Machine-learning estimates, not calculations

With estimated r²SCAN+rVV10, we obtain for tetragonal YSi2 (001) deposited on CsCl-type TiRe (111) a work of separation of 5.43 J/m². With estimated r²SCAN+rVV10, we obtain for cubic LaN (100) deposited on cubic LiCl (100) a work of separation of 0.75 J/m². With estimated r²SCAN+rVV10, we obtain for orthorhombic ScGe (001) deposited on monoclinic CuAl (10-1) a work of separation of 2.36 J/m². With estimated r²SCAN+rVV10, we obtain for 3C-Ag (110) deposited on monoclinic Ba2TiO4 (010) (remark: this method failed a lab check: work of separation) a work of separation of 0.61 J/m². Calculations on Pm-3m Na3OCl(110) on R-3m B6P(10-11) with estimated r²SCAN+rVV10 yield a work of separation of 1.64 J/m². Calculations on rhombohedral ZnPtF6 (01-12) deposited on monoclinic InTaO4 (110) with estimated r²SCAN+rVV10 yield a work of separation of 0.72 J/m². Calculations on face-centered cubic Pb (111) deposited on trigonal SrMg2Sb2 (10-11) with estimated r²SCAN+rVV10 (remark: this method failed a lab check: work of separation) yield a work of separation of 0.61 J/m². Calculations on orthorhombic Pt3Ge2 (101) deposited on orthorhombic HfSi (001) with estimated r²SCAN+rVV10 yield a work of separation of 3.11 J/m². Calculations on K-ended KMgF3 (001) (cubic perovskite structure) with a Ni (001) overlayer with estimated r²SCAN+rVV10 (remark: this method failed a lab check: a work of adhesion's change between two substrates) yield a work of separation of 0.36 J/m². Calculations on F-43m CdTe(110) on I4/mmm Na2HgO2(001) with estimated r²SCAN+rVV10 yield a work of separation of 0.17 J/m². Calculations on tetragonal CoPt (100) deposited on orthorhombic LaRh (111) with estimated r²SCAN+rVV10 yield a work of separation of 3.47 J/m². Calculations on body-centered cubic K (110) deposited on trigonal NiTe2 (0001) with estimated r²SCAN+rVV10 yield a work of separation of 0.82 J/m². Calculations on hexagonal Pt2Ge (11-21) deposited on cubic SrPd2 (111) with estimated r²SCAN+rVV10 yield a work of separation of 2.49 J/m². With estimated r²SCAN+rVV10, we obtain for orthorhombic ZrGeTe4 (010) deposited on tetragonal CuInSe2 (110) a work of separation of 0.3 J/m². With estimated r²SCAN+rVV10, we obtain for tetragonal NbP (001) deposited on matlockite-type PbBrF (001) (remark: this method failed a lab check: work of separation) a work of separation of 1.46 J/m². Calculations on β-DyH2 (111) deposited on cubic HfW2 (111) with estimated r²SCAN+rVV10 yield a work of separation of 2.96 J/m². Calculations on cubic ScS (100) deposited on cubic Laves phase LuIr2 (110) with estimated r²SCAN+rVV10 yield a work of separation of 3.07 J/m². Calculations on Im-3m Na(111) on P-6m2 WN(10-10) with estimated r²SCAN+rVV10 yield a work of separation of 1.2 J/m². Calculations on tetragonal MoO2 (100) deposited on PuBr3-type DyCl3 (010) with estimated r²SCAN+rVV10 (remark: this method failed a lab check: work of separation) yield a work of separation of 0.25 J/m². Calculations on tetragonal Mo2N (001) deposited on rhombohedral Y2C (10-14) with estimated r²SCAN+rVV10 yield a work of separation of 2.43 J/m². Calculations on hcp Er (10-10) deposited on grossite CaAl4O7 (100) with estimated r²SCAN+rVV10 (remark: this method failed a lab check: work of separation) yield a work of separation of 1.82 J/m². With estimated r²SCAN+rVV10, we obtain for hexagonal ScAl3C3 (0001) deposited on hexagonal MoSe2 (0001) a work of separation of 1.25 J/m². Calculations on hexagonal YSi2 (10-11) deposited on orthorhombic Pd3Te2 (021) with estimated r²SCAN+rVV10 yield a work of separation of 2.02 J/m². With estimated r²SCAN+rVV10, we obtain for rock-salt NbN (100) deposited on cubic ThN (100) a work of separation of 2.44 J/m². With estimated r²SCAN+rVV10, we obtain for tetragonal AlGaAs2 (100) [zincblende (110)] deposited on tetragonal ThOS (001) a work of separation of 0.85 J/m². Calculations on B2 NdZn (110) deposited on cubic LaRh2 (110) with estimated r²SCAN+rVV10 yield a work of separation of 3.11 J/m². Calculations on hexagonal C (0001) deposited on tetragonal Ca4As2O (101) with estimated r²SCAN+rVV10 (remark: this method failed a lab check: work of separation) yield a work of separation of 0.42 J/m². Calculations on cubic LuPd (110) deposited on monoclinic BiVO4 (110) with estimated r²SCAN+rVV10 (remark: this method failed a lab check: work of separation) yield a work of separation of 2.61 J/m². With estimated r²SCAN+rVV10, we obtain for rhombohedral KPrS2 (10-14) deposited on cubic SrS (100) a work of separation of 0.87 J/m². With estimated r²SCAN+rVV10, we obtain for tetragonal NbAs (001) deposited on orthorhombic Pd7Se4 (010) a work of separation of 3.63 J/m². Calculations on C2/m TiO(20-1) on R32 Ni3S2(10-11) with estimated r²SCAN+rVV10 yield a work of separation of 2.22 J/m². With estimated r²SCAN+rVV10, we obtain for Pbcn W2C(101) on P63/mmc Sc2O2S(0001) (remark: this method failed a lab check: work of separation) a work of separation of 1.89 J/m².